Estimates from a network trained on simulations for known or invented materials:

1. Ni3FeZr8 [Pmma], (011) surface: an ML model of the study of adsorption in HSE06 (starting from r²SCAN's structures) HSE06-calculated oxygen adsorption energy ΔE_O -3.2 eV
2. Ga3IrLi [P6/mmm], (10-11) surface: ML-r²SCAN WF 3.8 eV
3. La [P63/mmc], dilute O solute: ML-r²SCAN solution enthalpy referenced to the pure solute element -4.0 eV
4. In3AuCa6 [P21/m], (10-1) surface: ML-r²SCAN WF 3.0 eV
5. double-layer Co(OH)2: ML-r²SCAN+rVV10 (remark: this method failed a lab check) work of separation W_sep 0.62 J/m^2
6. BaSe2F10 [C2/c]: ML-r²SCAN+rVV10 effective mass of holes 6 mₑ
7. BaHf0.5Ge0.5O3/LaSc0.5Lu0.5O3 on Ba0.5Pb0.5Sn0.5Ti0.5O3(001): an ML model of a dielectric-dependent hybrid+SOC (remark: this method failed a lab check) CBO (LaSc0.5Lu0.5O3 − BaHf0.5Ge0.5O3) 0.6 eV
8. PtRe2Br9 [P21/m]: ML-HSE predicted VBM–CBM gap 1.2 eV
9. CdSiAsP [Cc], (101) surface: ML-r²SCAN+rVV10 surface energy γ 0.9 J/m^2
10. Ba4As3 [Pbam]: ML-r²SCAN+rVV10 shear modulus 18 GPa
11. Zn3MgTe4 [P-43m]: ML-r²SCAN static dielectric constant 10
12. InxGa1−xN (x = 0.1875)/GaN interface, (0001) orientation, at the in-plane lattice constant of InN: ML-HSE06+SOC (remark: this method failed a lab check) CBO (GaN − In0.1875Ga0.8125N) 0.3 eV